Surrogate-model predictions for possibly hypothetical materials:

ML-r²SCAN run on Ca2AgZn7 [P-4m2] finished: RMS Fermi velocity = 8 ×10⁵ m/s
ML-r²SCAN run on Y9Mg8Zr4Co6Pt2 [P4/mmm] finished: log-log slope of magnetic moment versus volume = 2.0